These calculated values have been blurred a little, so none is exact

approximate r2SCAN gives Cu_i carrying total charge +1 in SiC (4H) a hopping barrier for long-range diffusion (in all three dimensions) of 1.81 eV.

approximate r2SCAN gives Nb(Hf) diffusing via V(Hf) [-3] in HfO2 [Pca21] (polar orthorhombic) (remark: The r2SCAN search in the smaller supercell gave a path whose top lies 0.3 eV above this path's highest saddle in that same cell) a long-range migration barrier (along [0 0 1]) of 2.34 eV.